All results below come from a machine-learned surrogate that estimates what the named method would give; none is a calculation or measurement. Some random noise has been added.

For a system consisting of interstitial vanadium neighboring gallium replacing silicon in zinc blende SiGe (ordered arrangement of the alloy atoms), the estimated hybrid DFT (HSE06) binding energy of the complex (neutral pair from neutral constituents, isolated defects minus complex) is 1.4 eV.
The value we adopt for the estimated hybrid DFT (HSE06) incremental interstitial binding energy of the defect in diamond cubic elemental silicon made by adding a single ruthenium interstitial to a vacancy decorated with two Zn on adjacent substitutional sites (remark: all defects neutral) is 2.7 eV.
We consider a cluster of one C and one Te substituted next to a vacancy in silicon-I (remark: all defects neutral), for which the estimated hybrid DFT (HSE06) cumulative binding energy is 3.75 eV.
The estimated hybrid DFT (HSE06) binding energy (positive means attraction) for neutral pair from neutral constituents for the titanium-magnesium pair (Ti_i–Mg_Si) in Si-I is about 2.36 eV.
Here the overall cluster binding energy (all species neutral, positive when more stable than the fully separated parts) for the vacancy-centred C2Se2V cluster in α-germanium is given by estimated hybrid DFT (HSE06) as 5.0 eV.
For the pair binding energy (positive if bound) for neutral defects of a pair made of a Hf interstitial defect and vanadium at the Ge position in zinc-blende SiGe (F-43m, atomically ordered alloy), estimated hybrid DFT (HSE06) yields about 2.1 eV.
Going by estimated hybrid DFT (HSE06), the binding energy E_b (neutral pair from neutral constituents, positive if bound) for the Mg-Se pair (Mg_Ge–Se_Ge) in diamond-cubic Ge (Fd-3m) should be 2.4 eV.
Estimated hybrid DFT (HSE06) | the Nbᵢ-Ptᵢ associate in zinc-blende SiGe (ordered alloy) | binding energy (positive if they attract) (between neutral defects) | 0.7 eV
For a nearest-neighbor Cr_Si–Mn_Si pair in Si, estimated hybrid DFT (HSE06) gives the Eb for neutral pair from neutral constituents (positive means attraction) as 2.3 eV.
